A machine-learned model estimated all of the following values to approximate the stated functional; they are not calculations or measurements. Some random noise has been added.

The value we adopt for the surrogate r2SCAN segregation energy (best interface site versus semiconductor bulk, negative values favour pile-up) of Bi substituting for Si at the buried interface of Li-covered SiGe(001) (remark: an idealized interface) is -1.55 eV.
The bulk-to-interface segregation energy for interstitial Ta placed at the Cd-on-Si(110) interface (remark: an idealized interface), according to surrogate r2SCAN, is about -1.1 eV.
For an extra Zr atom between lattice sites at the W/Ge(111) interface (remark: an idealized interface), the interface segregation energy at the surrogate r2SCAN level of theory is about -3.2 eV.
We consider interstitial vanadium at the interface of SiGe(110) with an overlayer of Cr3Si (remark: an idealized interface), for which the surrogate r2SCAN best-site segregation energy (interface minus semiconductor interior) is -3.4 eV.
In surrogate r2SCAN, the dopant segregation energy (positive if the dopant prefers the semiconductor interior to every interface site) associated with the Mg-on-Ge substitution where HfN meets Ge(110) (remark: an idealized interface) is -0.37 eV.
The entry for an interface between Ir2Si (Co2Si type) and Si(110) containing the Nb_i defect (remark: an idealized interface) records the surrogate r2SCAN segregation energy (best interface site versus semiconductor bulk, negative values favour pile-up) as about -2.80 eV.
Modelling F at an interstitial site in the interfacial region of CaSi/Si(110) (remark: an idealized interface) with surrogate r2SCAN, one finds that the segregation energy (negative when the best interface site is more stable than a site inside the semiconductor) is about -3.3 eV.
The segregation energy per atom (most stable interface position minus a position inside the semiconductor) obtained with surrogate r2SCAN for an extra F atom between lattice sites at the interface of Si(001) with an overlayer of YNi (relaxed from COD 2106095) (remark: an idealized interface) is about -2.1 eV.
